Crystal, Symmetry, Case, Method, Ionization potential (IP) [eV]
Rb2Sc2As2O, I4/mmm, "(101) surface, from the bulk band edges", ML-HSE06, 2.9
Sr2MgThS5, Cmc21, "(100) surface, from the bulk band edges", ML-HSE06, 5.8
S4SeSr5(010), No. 12, from the bulk band edges, ML-r2SCAN+rVV10, 4.8
Ag2GeSe2S, Cmc21, "(110) surface, from the bulk band edges", ML-r2SCAN+rVV10, 5.6
BaGeO13Zr5(100), No. 14, from the bulk band edges, ML-r²SCAN, 6.2
MnTe3Zn2(010), No. 9, from the bulk band edges, ML-r2SCAN+rVV10, 5.5
Na6NiO4, Cc, "(110) surface, from the bulk band edges", ML-r2SCAN+U, 2.6
BaMn2P2, I4/mmm, "(001) surface, from the bulk band edges", ML-HSE06, 1.7
In4S7Sn(010), No. 31, from the bulk band edges, ML-r²SCAN, 6.4
Sr2Ge3O8, C2/m, "(001) surface, from the bulk band edges", ML-r²SCAN, 4.3
Bi3MgP5Sn13Te12(102), No. 1, from the bulk band edges, ML-r²SCAN, 4.6
MgGeO3, Cmcm, "(130) surface, from the bulk band edges", ML-r²SCAN, 5.9
AlH4Li(121), No. 50, from the bulk band edges, ML-HSE06, 7.2
InTe2Tl(105), No. 140, from the bulk band edges, ML-r2SCAN+rVV10, 4.6
Mg2MnO4V(100), No. 51, from the bulk band edges, ML-r2SCAN+U, 2.8
NiO3Sr(11-23), No. 165, from the bulk band edges, ML-HSE06, 7.2